None of the values below was calculated or measured; each is a machine-learned estimate of what the named method would yield. Some random noise has been added.

With ML-HSE06, the binding energy E_b (neutral pair from neutral constituents, positive means attraction) for Al on Zr's site next to interstitial F in HfZrO4 (Pc, an ordered alloy) is 0.89 eV.
If ML-r2SCAN is used for an interstitial Al atom at the boundary between silicon(100) and a film of nickel germanide (remark: an idealized interface), the resulting dopant segregation energy is -3.0 eV.
The ML-r2SCAN functional places the best-site segregation energy (interface minus semiconductor interior) for the osmium/silicon(110) heterointerface hosting the Mo interstitial (remark: an idealized interface) at -2.1 eV.
With the ML-r2SCAN functional, the solute segregation energy (energy with the dopant at its preferred interface site less that with it in the semiconductor) for interstitial Cr placed at the AuGa (relaxed from COD 9008926)-on-SiGe(100) interface (remark: an idealized interface) works out to -1.15 eV.
